Learned estimates of DFT results for possibly hypothetical materials (not calculations):

According to ML-DFT-r2SCAN, CsPd2As2 [Pnma] has a resistivity × MFP along the best axis of 18.7 ×10⁻¹⁶ Ω m².
At the ML-DFT-r2SCAN level, V10NiSb5 [#97] shows a resistivity × MFP along the best axis of 26.4 ×10⁻¹⁶ Ω m².
At the ML-DFT-r2SCAN level, Sc5TaIr6 [#71] shows a resistivity × MFP along the best axis of 6.43 ×10⁻¹⁶ Ω m².
At the ML-DFT-r2SCAN level, BaAc7Ni8Sn [#187] shows a resistivity × MFP along the best axis of 24.1 ×10⁻¹⁶ Ω m².
At the ML-r2SCAN+rVV10 level, Zr3Ga4Ag8 [#124] shows a resistivity × MFP along the best axis of 14.8 ×10⁻¹⁶ Ω m².
At the ML-DFT-r2SCAN level, CaSb [#194] shows a resistivity × MFP along the best axis of 12.3 ×10⁻¹⁶ Ω m².
At the ML-DFT-r2SCAN level, YScMg4Zn2 [#115] shows a resistivity × MFP along the best axis of 15.4 ×10⁻¹⁶ Ω m².
According to ML-DFT-r2SCAN, Ag6MgGa2 [#2] has a resistivity × MFP along the best axis of 11.2 ×10⁻¹⁶ Ω m².
At the ML-DFT-r2SCAN level, BaCaZn8Ni2 [#35] shows a resistivity × MFP along the best axis of 13.4 ×10⁻¹⁶ Ω m².
According to ML-r2SCAN+rVV10, YSc7Cu3Te14 [P-42m] has a resistivity × MFP along the best axis of 49.5 ×10⁻¹⁶ Ω m².
According to ML-DFT-r2SCAN, MoNi6In [P4/mmm] has a resistivity × MFP along the best axis of 14.7 ×10⁻¹⁶ Ω m².
At the ML-DFT-r2SCAN level, HgAu4Al [Cmmm] shows a resistivity × MFP along the best axis of 10.1 ×10⁻¹⁶ Ω m².
According to ML-DFT-r2SCAN, Ca2Zr5ScAl3Ge3 [#157] has a resistivity × MFP along the best axis of 22.7 ×10⁻¹⁶ Ω m².
At the ML-r2SCAN+U level, SnCuOsO5 [C2/c] shows a resistivity × MFP along the best axis of 109 ×10⁻¹⁶ Ω m².
According to ML-DFT-r2SCAN, TiZnY6 [P1] has a resistivity × MFP along the best axis of 40.5 ×10⁻¹⁶ Ω m².
According to ML-DFT-r2SCAN, BaCu2Sn2 [P4/nmm] has a resistivity × MFP along the best axis of 12.3 ×10⁻¹⁶ Ω m².